Neural-network predictions for possibly hypothetical materials:

Formula & Space group & Method & Remark & Result \\
\hline
(1 0 -2)-oriented AgYTeSe surface & No. 14 & ML-r²SCAN+rVV10 & - & VBM depth below vacuum 5.3 eV \\
MgBeS2 & Cm & ML-DFT-r2SCAN & without LO-TO splitting & maximum zone-center phonon frequency (no LO-TO splitting) 541 cm-1 \\